formula  space group  functional  predicted E_gap [eV]
Ta8Nb2In3Se21  P-43m  ML-r2SCAN+rVV10  0.00
NpGdBa2O6  Fm-3m  ML-r2SCAN meta-GGA  0.90
K6Li9V10Ga5O40  C2/m  ML-r2SCAN meta-GGA  3.55
Ga2AgNi9  P4/mmm  ML-r2SCAN meta-GGA  0.00
Mg3Si4P6  P21/m  ML-r2SCAN meta-GGA  0.73
Pd5IrZnTi6  P-4  ML-r2SCAN meta-GGA  0.00
ZrSiN2Se  P21/m  ML-r2SCAN meta-GGA  1.37
SiPt3W3O17  Pnnm  ML-optB86b-vdW  0.62